{"compound": "orthorhombic Al5Cu3", "space_group": "Pnma", "method": "ML-r2SCAN", "energy of formation [eV per atom]": -0.14}
{"compound": "Mg2ZrN2", "space_group": "P-3m1", "method": "ML-r²SCAN+rVV10", "energy of formation [eV per atom]": -1.25}
{"compound": "monoclinic Ga8RuV2", "space_group": "C2/m", "method": "ML-r2SCAN", "energy of formation [eV per atom]": -0.21}
{"compound": "tetragonal Sr8As5Cl", "space_group": "I-4", "method": "ML-r²SCAN+rVV10", "energy of formation [eV per atom]": -1.56}